Approximate values: calculated results with some random noise added.

Property: metastable transition level ε(3-/2-) measured down from the CBM; system: O_N-Si_N in β-Si3N4 (P6_3/m, No. 176); approximate hybrid DFT (HSE06) value: 0.50 eV.
Question: For Li as an interstitial at the interface of Si0.75Ge0.25 on Si(110) (1.19×10¹⁴ per cm²) (remark: the alloy is an ordered stand-in), what is the solute segregation energy ΔE_seg referenced to a bulk-like site in Si in approximate hybrid DFT (HSE06)? Answer: about -0.04 eV.
The short answer is that the approximate DFT (r2SCAN) transition level ε(2+/3+) measured from the VBM for C_O-Nb_Hf in monoclinic HfO2 is about 1.34 eV.
The entry for Cl_O-In_Zn in wurtzite ZnO (P6_3mc, No. 186) records the approximate DFT (r2SCAN) energy of the lowest-lying structure found with net charge +2 and pair distance 3.79 Å, referenced to the closest pair as -0.42 eV.
Density functional theory with approximate hybrid DFT (HSE06) puts the three-dimensional migration energy for S hopping between interstitial positions in rock-salt MgO (neutral) at about 1.47 eV.
With approximate PBE0, the transition level ε(+/2+) measured from the VBM for Nb_Hf-O_i in baddeleyite-type HfO2 (remark: Nb_Hf–O_i(+1) is lower with its parts further apart) is 1.67 eV.
Evaluating the energy of the lowest-lying structure found with net charge 0 and pair distance 4.78 Å, referenced to the closest pair for N_O-Ti_In in cubic In2O3 with approximate DFT (r2SCAN) gives about 0.25 eV.
According to approximate DFT (r2SCAN), the partition energy ΔE_part (in Ge relative to in Si) for the Ge/Si(110) heterojunction with Tl on an interfacial Ge or Si site (1.59·10¹⁴ at./cm²) equals about -0.3 eV.
Approximate r²SCAN with hybrid band edges puts the valence band offset (hole barrier) for the interface between B2Hf2O7 and InAs (remark: a learned potential made the glass; this method failed its lab check) at 3.62 eV.
The predicted binding energy for neutral pair from neutral constituents (positive if bound) for C_Ga-Sc_Ga in wurtzite GaN (P6_3mc, No. 186), using approximate hybrid DFT (HSE06), is 0.61 eV.
The approximate r²SCAN+rVV10 with HSE06 band edges prediction for the conduction band offset E_c(top layer) − E_c(bottom layer) of BiBrTe on MoSi2N4 is -0.8 eV.
Approximate dielectric-dependent hybrid+SOC | the junction between LaY0.25Al0.75O3 and CaSn0.75Hf0.25O3 grown on SrTiO3(001) | valence band offset E_v(first layer) − E_v(second layer) | 0.6 eV
In approximate hybrid DFT (HSE06), the three-dimensional migration energy associated with Mn migration by the interstitial mechanism in GaP (F-43m, zinc-blende, charge +2, unpaired electrons: 5) is 1.13 eV.
Going by approximate DFT (r2SCAN), the three-dimensional migration energy for the B–vacancy pair moving on the Ga sublattice in zinc-blende GaP (-3 charge state) (remark: The lowest form's or the saddle's largest moves, in the smaller cell and then in HSE06, add up to over 0.8 Å, so HSE06's value is less sure) should be 3.05 eV.
We report the approximate hybrid DFT (HSE06) binding energy for Ge_Si (q = -2) + Ti_Si (q = -1) -> (Ge_Si–Ti_Si) (q = -3) (positive if bound) for Ge on Si's site next to Ti on Si's site in β-Si3N4 (P63/m) (remark: Ge_Si–Ti_Si(-3) has rearranged away from the named sites; some electrons of Ge_Si–Ti_Si(-3) may be the host's own) as -0.5 eV.
Result for the cubic Ba3SnO(110)/trigonal SiO2(10-10) interface (remark: this method failed a lab check: a barrier's change between two metals on one substrate), approximate r²SCAN+rVV10 with HSE06 band edges level, Φ_Bn: about 2.28 eV.
Our approximate DFT (r2SCAN) estimate of the binding energy for Al_Ga (q = 0) + Be_Ga (q = 0) -> (Al_Ga–Be_Ga) (q = 0) (positive if bound) for Al on Ga's site next to Be on Ga's site in beta-Ga2O3 (C2/m) is about -0.25 eV.
We report the approximate DFT (r2SCAN) diffusion activation energy Q for the Ru–vacancy pair moving on the Ni sublattice in fcc Ni as about 2.41 eV.
